ML estimates for materials that may not exist (not calculations).

Calculations on RaLaCuRuO6 (I-4) with ML-r2SCAN+U yield a m*h,∥c of 3.8 m₀.
With ML-r²SCAN, we obtain for Sn8TaNb7O28 (Cm) a shear sound velocity of 2.64 km/s.
Calculations on NbCu2Ga4 (C2/m) with ML-r²SCAN yield a luminous transmittance T_lum for a 10 nm thin film of 19.0 %.
With ML-r²SCAN, we obtain for Ni2ZrIn (Fm-3m) an imaginary part of the interband dielectric function at 1.5 eV of 14.8.
Calculations on Ta4Ge (C2) with ML-r²SCAN yield a bulk modulus (K) of 209 GPa.
Calculations on Gd3WO4Br4 (Amm2) with ML-r2SCAN+rVV10 yield a magnetic moment of 0.000 Bohr magnetons per atom.
Calculations on Ba6Sc3AlGa2Te15 (Cmc2_1) with ML-r2SCAN+rVV10 and r2SCAN yield a polaron mass for holes of 0.84 m₀.
With ML-r²SCAN, we obtain for YMgRhPt (F-43m) a square root of the mean-square Fermi velocity of 5.66 ×10⁵ m/s.